According to ML-r²SCAN, Ti5CrCo6 [Cmmm] has a predicted band gap of 0.0 eV. At the ML-r²SCAN level, Hf2Cd2N [P-3m1, no. 164] shows a predicted band gap of 0.0 eV.